Values estimated by a neural network for possibly hypothetical materials (not first-principles results).

[ML-r²SCAN+rVV10] amorphous tungsten titanium oxide (W₀.₆₇Ti₀.₃₃O₂.₆₇) (remark: a learned potential made the glass): per-atom formation energy = -2.52 eV per atom
[ML-r²SCAN+rVV10] amorphous hafnium yttrium silicon oxide (Hf₀.₅₁Y₀.₃₆Si₀.₁₃O₁.₈₂) (remark: a learned potential made the glass): per-atom formation energy = -3.70 eV per atom
[ML-r²SCAN+rVV10] a-Te-Sb-S-As (27 at.% Sb, 20 at.% S and 19 at.% As, balance Te) (remark: a learned potential made the glass): per-atom formation energy = -0.02 eV per atom
[ML-r²SCAN+rVV10] amorphous In49Sn27Ga24 oxide (remark: a learned potential made the glass): per-atom formation energy = -1.82 eV per atom
[ML-r²SCAN+rVV10] a-C:H (29 at.% H, mass density 2.692 g cm⁻³) (remark: a learned potential made the glass): per-atom formation energy = 0.37 eV per atom
[ML-r²SCAN+rVV10] amorphous Nb52Cr48 oxynitride with 12% N (remark: a learned potential made the glass): per-atom formation energy = -2.47 eV per atom
[ML-r²SCAN+rVV10] amorphous silicon hafnium aluminum oxide (Si₀.₅₂Hf₀.₃₄Al₀.₁₄O₁.₉₃) (remark: a learned potential made the glass): per-atom formation energy = -3.22 eV per atom
[ML-r²SCAN+rVV10] amorphous Si54Zr23Ti23 oxide (remark: a learned potential made the glass): per-atom formation energy = -3.18 eV per atom
[ML-r²SCAN+rVV10] a-Sb-S (34 at.% S, balance Sb) (remark: a learned potential made the glass): per-atom formation energy = -0.04 eV per atom
[ML-r²SCAN+rVV10] a-Te-Se-Sb (31 at.% Se and 24 at.% Sb, balance Te) (remark: a learned potential made the glass): per-atom formation energy = -0.02 eV per atom
[ML-r²SCAN+rVV10] a-Ge-Te-Sb (20 at.% Te and 17 at.% Sb, balance Ge) (remark: a learned potential made the glass): per-atom formation energy = 0.14 eV per atom
[ML-r²SCAN+rVV10] amorphous Ge50Sn50 (remark: a learned potential made the glass): per-atom formation energy = 0.20 eV per atom